Task: estimate the ML-r²SCAN+rVV10 result for amorphous Sn59W29In12 oxide (remark: a learned potential made the glass).
Answer: Young's modulus 92 GPa

Task: estimate the ML-r²SCAN+rVV10 result for SiZrSrOxNy glass (Si:Zr:Sr = 64:20:16, O:N = 34:66) (remark: a learned potential made the glass).
Answer: Young's modulus 135 GPa

Task: estimate the ML-r²SCAN+rVV10 result for amorphous Sb23As13Se64 (remark: a learned potential made the glass).
Answer: Young's modulus 17.7 GPa

Q: What does ML-r²SCAN+rVV10 give for Ga₁₅Sn₄₇Te₃₈ glass (remark: a learned potential made the glass)?
A: The Young's modulus is 34.3 GPa.